{"compound": "TaPd8Al2", "space_group": "Immm", "method": "ML-DFT-r2SCAN", "Drude plasma frequency [eV]": 3.68}
{"compound": "SrHg2Rh", "space_group": "Cmcm, orthorhombic", "method": "ML-DFT-r2SCAN", "Drude plasma frequency [eV]": 3.75}